According to ML-DFT (r2SCAN), the a-HfO2–CuOs interface, with 4.5 O/nm² at the interface (remark: a learned potential made the glass; this method failed a lab check) has an effective metal work function of 4.97 eV. At the ML-r²SCAN with HSE06 band edges level, CdTe(110) covered by LaTe (remark: this method failed a lab check) shows an electron Schottky barrier of -0.03 eV. According to ML-HSE06+SOC, the interface of In0.1875Al0.125Ga0.6875As with GaAs1−xPx (x = 0.5) on GaAs(110) (remark: this method failed a lab check) has a valence band offset (In0.1875Al0.125Ga0.6875As relative to GaAs0.5P0.5) of 0.20 eV. At the ML-hybrid DFT (HSE06) level, ZrCs2O3 (P63/mcm, no. 193) shows an estimated band-gap energy of 4.56 eV. According to ML-r²SCAN+rVV10, P63/mmc Zr(10-10) on I4/mmm Pt2Si(101) (remark: this method failed a lab check) has a separation work of 4.18 J/m2. According to ML-DFT (r2SCAN), Ca4Zr4SnGe7O28 (P1) has a bulk modulus B of 124 GPa. According to ML-DFT (r2SCAN), amorphous SiO2/HfO2 with an oxide layer of 75% Sr and 25% Na (remark: a learned potential made the glass; this method failed a lab check; the HfO2 is largely crystalline) has a shift in threshold voltage of -1.323 V. At the ML-DFT (r2SCAN) level, Al3ZnRh4 (Pmmm, no. 47) shows a modulus of elasticity in shear of 116 GPa. At the ML-hybrid DFT (HSE06) level, Li2InN (P4/mmm) shows an estimated band-gap energy of 0.00 eV. At the ML-DFT (r2SCAN) level, the a-Al2O3–crystalline HfNbN2 interface (remark: a learned potential made the glass) shows an unrelaxed W_sep of 0.92 J/m2. According to ML-r²SCAN+rVV10, P21/m ZrS3(001) on P42/mnm SnO2(101) (remark: this method failed a lab check) has a separation work of 0.39 J/m2. According to ML-r²SCAN+rVV10 with HSE06 band edges, HfO2(010) [Pbca] covered by GeSb2Te4(0001) has a valence band offset (GeSb2Te4 relative to HfO2) of 3.55 eV. At the ML-r²SCAN with HSE06 band edges level, As on the Si site (AsSi) in CdSiAs2 (I-42d, no. 122) (remark: further charges may be stable) shows an E(0/1−) - E_VBM of 1.33 eV. According to ML-hybrid DFT (HSE06), InAcO3(121) surface (Pnma, no. 62) (from the bulk band edges) has an ionization potential (IP) of 6.85 eV. At the ML-DFT (r2SCAN) level, V4N (Im-3, no. 204) shows an estimated band-gap energy of 0.00 eV. At the ML-r²SCAN+rVV10 level, a-(TeO2)0.947(Ta2O5)0.053 (remark: a learned potential made the glass) shows a Young's modulus of elasticity of 49.7 GPa.